Estimated by a model fitted to DFT

| Compound | Symmetry | Case | Functional | Complex binding energy with E_F at the valence band's top [eV] |
|---|---|---|---|---|
| wurtzite GaN | P63mc | interstitial C paired with a single Ni interstitial at nearest-neighbour distance | ML-estimated HSE06 | -1.62 |